ML-r2SCAN with HSE06 band edges predicts that S vacancy in Mg2ZnCdS4 [Pna21] (in the growth that favours it most) (remark: further charges may be stable) has a ΔH_f (E_F = E_VBM + E_g/2) of 2.01 eV.